formula  symmetry  method  result
Au(Pd) alloy at 600 K  -  ML-r2SCAN  grain boundary segregation free energy -0.1 eV
Ti2V2Ru  I4/mmm, no. 139  ML-r2SCAN  formation energy from the elements -0.4 eV per atom